Estimates, from a fitted model

# ML-estimated bandgap [electron-volts]; ML-estimated atomic volume [Å³/atom]; ML-estimated melting point [K]; ML-estimated formation enthalpy [eV/atom]
Sr$_3$Ge$_{0.6}$Si$_{1.4}$O$_5$F$_4$ is 6.41 13.80 1600 -3.5
sodium vanadium oxide Na$_2$V$_5$O$_{13}$ is 1.69 12.41 1100 -2.4
Cs4SnPt2I14 is 1.25 41.1 740 -0.9
tantalum silver selenide TaAg$_7$Se$_6$ is 1.01 22.6 1100 -0.32
tantalum copper oxide Ta$_2$Cu$_3$O$_8$ is 2.53 11.90 1700 -2.0
TbBr$_{0.3}$Cl$_{1.7}$F is 6.01 20.5 1100 -3.2
CaCrTeO$_6$ is 1.66 12.41 1600 -2.1
dysprosium gallium bismuth sulfide Dy$_4$GaBiS$_9$ is 2.01 22.1 1600 -1.7
calcium telluride CaTe$_6$ is 0.36 33.8 770 -0.45
Ba$_3$Gd$_2$P$_4$O$_{16}$ is 6.69 13.73 1700 -3.3
gadolinium lanthanum chloride Gd$_{0.99}$La$_{0.01}$Cl$_3$ is 5.68 24.2 920 -2.6
K0.6Tl1.4OsCCl5O is 2.43 25.8 520 -0.9
InHS2 is 2.95 20.6 890 -0.52
NF$_3$ is 9.68 15.70 77 -0.56
In2B(SbO4)3 is 3.29 11.95 1600 -1.8
Ba3Na4Zr3Cr4O23 is 2.29 14.61 1500 -2.6